Q: What does ML-r²SCAN give for Hf as a dilute alloying solute in palladium (Pd) [Fm-3m, no. 225]?
A: The ΔH_sol (elemental solute reference) is -3.8 eV.